Formula & Symmetry & Method & Remark & Result \\
\hline
I4/m Nb5Te4(110) on P21/c La2SiO5(100) & - & ML-r2SCAN+rVV10 with HSE06 band edges & this method failed a lab check & n-type barrier height 2.6 eV \\
Ta$_{2}$MnZn (331) surface & Fm$\bar{3}$m, cubic & ML-r2SCAN meta-GGA & - & vacuum work function 4.4 eV \\
amorphous SiO2/HfO2 with an oxide layer of 75% Tm and 25% Sc & - & ML-r2SCAN meta-GGA & a learned potential made the glass; this method failed a lab check; the HfO2 is largely crystalline & V$_{t}$ shift -0.23 V \\
RbPbInTe3 & P-421c & ML-r2SCAN+rVV10 & - & effective mass of electrons 0.3 m_0 \\